A fitted model's guesses (not simulated directly).

Task: estimate the ML-r2SCAN result for ZrRhPdIn (F4̄3m).
Answer: elastic constant (C44) 66.1 GPa

Task: estimate the ML-r2SCAN result for BaSrGa₇Ag₂ (Pc).
Answer: elastic constant (C44) 30.7 GPa

Q: What does ML-r2SCAN give for Ca₂HfSiO₆ (P1)?
A: The elastic constant (C44) is 77.5 GPa.

Task: estimate the ML-r2SCAN+rVV10 result for Mg₁₅H₁₃KN₂OSe₂ (P1̄).
Answer: elastic constant (C44) 20.9 GPa